Task: estimate the ML-r2SCAN meta-GGA result for Zr2Ni3AgAl2 (space group P3m1).
Answer: plasma frequency 3.38 eV

Task: estimate the ML-r2SCAN meta-GGA result for LaAu4Al4 (space group I-4).
Answer: plasma frequency 2.90 eV

Task: estimate the ML-r2SCAN meta-GGA result for Sc3MgNi4 (space group R-3m, rhombohedral).
Answer: plasma frequency 5.40 eV

Q: What does ML-r2SCAN meta-GGA give for Ti4Cr4Pd13C (space group I4/mmm, tetragonal)?
A: The plasma frequency is 2.27 eV.

Task: estimate the ML-r2SCAN meta-GGA result for Cr2TeIr (space group Pmm2, orthorhombic).
Answer: plasma frequency 2.66 eV

Q: What does ML-r²SCAN, from the Fermi surface give for Tc2Ni3Ge (space group P-3m1, trigonal)?
A: The mean plasma frequency is 3.32 eV.

Task: estimate the ML-r2SCAN meta-GGA result for O2Zn2Si (space group Immm, orthorhombic).
Answer: plasma frequency 4.04 eV

Q: What does ML-r2SCAN meta-GGA give for Mg3ZrPd4 (space group Pm)?
A: The plasma frequency is 4.25 eV.